{"compound": "SiTe₂", "space_group": "P4₂/nmc, No. 137", "system": "Si and Te on each other's sites, charge: 0", "method": "ML-r2SCAN+rVV10", "energy to exchange two nearby atoms [eV]": 2.25}
{"compound": "Hf₂GdLaSe₇", "space_group": "P6₃/m, No. 176", "system": "Gd and La on each other's sites, charge: 0", "method": "ML-r2SCAN meta-GGA", "energy to exchange two nearby atoms [eV]": 0.23}
{"compound": "chalcopyrite CdSiSb₂", "system": "Cd and Si on each other's sites, charge: 0", "method": "ML-r2SCAN meta-GGA", "energy to exchange two nearby atoms [eV]": 1.12}
{"compound": "NpSr₅N₅", "space_group": "C2, No. 5", "system": "Np and Sr on each other's sites, charge: 0", "method": "ML-r2SCAN meta-GGA", "energy to exchange two nearby atoms [eV]": 1.61}